Calculated results with some random noise added

approximate HSE predicts that the N$_{C}$-B$_{C}$ complex in 4H-silicon carbide has a transition level above valence band (+1/0) of 0.37 eV.

approximate HSE gives the F$_{i}$-S$_{O}$ complex in baddeleyite-type hafnium oxide (remark: S_O–F_i(+3) can rearrange into a lower defect; S_O–F_i can rearrange into a lower defect; the host may rearrange around S_O–F_i(+3); F_i can rearrange into a lower defect) a binding energy (positive if they attract) (S_O(+4) + F_i(-1) → S_O–F_i(+3)) of 2.05 eV.

approximate HSE predicts that the N$_{O}$-F$_{O}$ complex in C-type scandium oxide has a binding energy (positive if they attract) (F_O(+1) + N_O(0) → F_O–N_O(+1)) of 0.08 eV.

approximate HSE predicts that the Mn$_{Ga}$-C$_{Ga}$ complex in wurtzite gallium nitride (space group P6$_{3}$mc) has a transition level above valence band (+3/+2) of 0.84 eV.

approximate HSE gives the Pt$_{Si}$-As$_{Si}$ complex in diamond cubic silicon a binding energy (positive if they attract) (As_Si(+1) + Pt_Si(-1) → As_Si–Pt_Si(0)) of 0.55 eV.

approximate r²SCAN gives Li migration by the interstitial mechanism in SiO2 (space group P3221) (α-quartz, charge +1) a migration barrier (along [0 0 1]) of 0.44 eV.

approximate HSE gives the V$_{O}$-V$_{O}$ complex in baddeleyite (zirconia) a binding energy (positive if they attract) (v_O(+2) + v_O(+2) → v_O–v_O(+4)) of -0.3 eV.

approximate HSE predicts that the Hf$_{Al}$-C$_{O}$ complex in corundum (alumina) has a transition level below conduction band (+2/+1) of 5.38 eV.

approximate HSE gives the N$_{O}$-N$_{O}$ complex in IGZO (space group P2/m) (modeled as an ordered alloy) (remark: N_O–N_O(+4) can rearrange into a lower defect; N_O–N_O(+4) may not be converged; N_O–N_O(+3) may not be converged) a transition level below conduction band (+4/+3) of 1.61 eV.

approximate HSE gives the F$_{O}$-C$_{O}$ complex in HZO (space group Pc) (modeled as an ordered alloy) a binding energy (positive if they attract) (between neutral defects) of 2.49 eV.